Surrogate-model predictions

ML-estimated r2SCAN+rVV10 gives Pm-3m PrCd(111) on R3m MoS2(0001) (remark: this method failed a lab check: work of separation) a work of separation of 1.38 J/m².